Machine-learning estimates for real and hypothetical materials.

crystal	symmetry	system	functional	remark	predicted gap at face [eV]
orthorhombic Ba2P2O7 (barium diphosphate)	Cmc21	(010) surface plane	ML-DFT-r2SCAN	-	5.19
tetragonal Ba4Ge3O10 (001) surface	I4/mmm	-	ML-DFT-r2SCAN	-	1.47
AuGeP	C2	(110) surface	ML-DFT-r2SCAN	-	0.17
hexagonal LiFeO2 (lithium iron(III) oxide)	P63/mmc	(11-20) surface plane	ML-r2SCAN+U	-	1.96
monoclinic Ga2Al2GeO8 (20-1) surface	C2/m	-	ML-DFT-r2SCAN	-	3.17
scheelite-type sodium perrhenate (110) surface	-	-	ML-DFT-r2SCAN	-	3.91
cubic Ca16PtS15 (111) surface	Im-3m	-	ML-DFT-r2SCAN	-	1.60
monoclinic MgCoF5 (10-2) surface	C2/c	-	ML-r2SCAN+U	-	2.13
trigonal CaBr2 (calcium bromide)	P-3m1	(10-11) surface plane	ML-r2SCAN+rVV10	-	4.97
trigonal K3NdSb2O6 (10-11) surface	P-3m1	-	ML-DFT-r2SCAN	4f levels left out	2.62
TeO2	P212121	(011) surface	ML-DFT-r2SCAN	-	3.41
orthorhombic Cr3Rh2O12 (001) surface	Pbcn	-	ML-r2SCAN+U	-	0.59
monoclinic NdMg4CrCdS8 (100) surface	P21	-	ML-DFT-r2SCAN	4f levels left out	1.60
monoclinic Si4(C2O4)(AsO4)2 (011) surface	P21/c	-	ML-DFT-r2SCAN	-	2.22
monoclinic La14Y7ZrSc9MnS48 (130) surface	P21/c	-	ML-DFT-r2SCAN	-	1.30
triclinic Ga31SbO48 (1-10) surface	P1	-	ML-DFT-r2SCAN	-	1.26
orthorhombic Sr3V2O8 (strontium orthovanadate)	Pmm2	(100) surface plane	ML-DFT-r2SCAN	-	3.50
monoclinic HfSnO4 (010) surface	P21/c	-	ML-DFT-r2SCAN	-	2.72
tetragonal Tl4Cd3Sn2I9F5 (001) surface	I4/mcm	-	ML-r2SCAN+rVV10	-	2.04
monoclinic Mg4V3O7 (010) surface	C2/m	-	ML-r2SCAN+U	-	0.80
orthorhombic Mg2Al6Te2O17 (130) surface	Pbam	-	ML-DFT-r2SCAN	-	1.87
CaGd2O4	Fd-3m	(111) surface	ML-DFT-r2SCAN	-	1.39
tetragonal BaNaSeF (001) surface	P4/nmm	-	ML-DFT-r2SCAN	-	2.91
Zn8HfSn15O40	Cm	(11-2) surface	ML-DFT-r2SCAN	-	1.26